Estimates from a network trained on simulations:

Calculations on the InAlN (37.5% In)/InGaN (37.5% In) heterojunction (substrate: GaN(10−10)) with ML-HSE06 + spin-orbit coupling (remark: this method failed a lab check) yield an electron barrier from the first layer into the second of -0.52 eV.